Machine-learning estimates, not calculations

estimated r²SCAN+rVV10 run on Ac(100)/VRh3(100) interface finished: work of separation W_sep = 3.28 J m-2
estimated r²SCAN+rVV10 run on FeRh(100)/ZrTe2(0001) interface finished: work of separation W_sep = 1.59 J m-2
estimated r²SCAN+rVV10 run on Pt(001)–V2C(110) interface (remark: this method has passed no lab check, and failed one on pairs that react) finished: work of separation W_sep = 5.3 J m-2
estimated r²SCAN+rVV10 run on Ga(001)/Pd3Te2(010) interface finished: work of separation W_sep = 1.89 J m-2
estimated r²SCAN+rVV10 run on Pd(111)–O-terminated PdCoO2(0001) interface (remark: this method has passed no lab check, and failed one on pairs that react) finished: work of separation W_sep = 2.92 J m-2
estimated r²SCAN+rVV10 run on hexagonal La(0001)/NaH(100) interface (remark: this method failed a lab check: work of separation) finished: work of separation W_sep = 0.73 J m-2
estimated r²SCAN+rVV10 run on RuAl(111)/MgBe2N2(0001) interface (remark: this method failed a lab check: work of separation) finished: work of separation W_sep = 1.87 J m-2
estimated r²SCAN+rVV10 run on Cu6Sn5(001)/BaI2(100) interface (remark: this method failed a lab check: work of separation) finished: work of separation W_sep = 0.43 J m-2
estimated r²SCAN+rVV10 run on SrZn2P2(0001)/InS(010) interface finished: work of separation W_sep = 0.73 J m-2
estimated r²SCAN+rVV10 run on RuO2(110)/CdTe(100) interface (remark: this method failed a lab check: work of separation) finished: work of separation W_sep = 0.86 J m-2
estimated r²SCAN+rVV10 run on Nb3S4(11-20)/ZrGe(010) interface finished: work of separation W_sep = 1.47 J m-2
estimated r²SCAN+rVV10 run on Cd(10-10)/HfB2(10-11) interface finished: work of separation W_sep = 1.94 J m-2
estimated r²SCAN+rVV10 run on Cu(100)/ZnV2O6(10-1) interface (remark: this method failed a lab check: work of separation) finished: work of separation W_sep = 1.18 J m-2
estimated r²SCAN+rVV10 run on MgB2(10-11)/Sr3BiN(110) interface (remark: this method failed a lab check: work of separation) finished: work of separation W_sep = 0.89 J m-2
estimated r²SCAN+rVV10 run on TaTe2(20-1)/Ba3SnO(111) interface finished: work of separation W_sep = 1.46 J m-2
estimated r²SCAN+rVV10 run on Ba3Nb2O8(0001)/InGaN2(100) [wurtzite (11-20)] interface finished: work of separation W_sep = 0.77 J m-2
estimated r²SCAN+rVV10 run on P-421c Pd4Se(100) on Fm-3m Ni(111) finished: work of separation W_sep = 3.45 J m-2
estimated r²SCAN+rVV10 run on P-6m2 ZrTe(11-20) on Pnma ZrPtGe(100) finished: work of separation W_sep = 2.16 J m-2
estimated r²SCAN+rVV10 run on Sm2O2Te(102)/CaZn2P2(10-11) interface finished: work of separation W_sep = 0.86 J m-2
estimated r²SCAN+rVV10 run on B13C2(01-12)/Ti5Si3(10-10) interface finished: work of separation W_sep = 4.68 J m-2
estimated r²SCAN+rVV10 run on VP(10-10)/La2BiO2(103) interface finished: work of separation W_sep = 1.01 J m-2
estimated r²SCAN+rVV10 run on Na(110) on Mo-ended SrMoO3(001) (cubic perovskite structure) (remark: this method has passed no lab check, and failed one on pairs that react) finished: work of separation W_sep = 0.91 J m-2
estimated r²SCAN+rVV10 run on MoC(10-10)/ScNi2(111) interface finished: work of separation W_sep = 4.68 J m-2
estimated r²SCAN+rVV10 run on ferroelectric orthorhombic ZrO2(110)/MgNb2O6(010) interface finished: work of separation W_sep = 2.03 J m-2
estimated r²SCAN+rVV10 run on TiRu(111)/Ag(110) interface finished: work of separation W_sep = 2.93 J m-2
estimated r²SCAN+rVV10 run on Tm(0001)/TiAlN2(001) [rock salt (100)] interface finished: work of separation W_sep = 2.8 J m-2
estimated r²SCAN+rVV10 run on Be(0001)/ScAl3(111) interface finished: work of separation W_sep = 2.69 J m-2
estimated r²SCAN+rVV10 run on NiB(010)/HoHg(100) interface finished: work of separation W_sep = 3.11 J m-2
estimated r²SCAN+rVV10 run on Cmcm Pd3Te2(110) on R-3m NaErS2(0001) (remark: this method failed a lab check: work of separation) finished: work of separation W_sep = 0.69 J m-2
estimated r²SCAN+rVV10 run on Cmce Ba2PdF6(100) on I4/m Ba2CaWO6(110) finished: work of separation W_sep = 1.34 J m-2
estimated r²SCAN+rVV10 run on CoGa(110)/Ag2BaSnS4(100) interface (remark: this method failed a lab check: work of separation) finished: work of separation W_sep = 1.23 J m-2
estimated r²SCAN+rVV10 run on Pnma Pd3B(001) on Cmcm InPO4(001) (remark: this method failed a lab check: work of separation) finished: work of separation W_sep = 1.91 J m-2